Machine-learning estimates, not calculations

When Al on Hf's site next to interstitial N in HfO2 [Pca21] is calculated with ML-predicted HSE06 hybrid DFT, the binding energy (positive if they attract) (Al_Hf(-1) + N_i(+2) → Al_Hf–N_i(+1)) is 1.7 eV.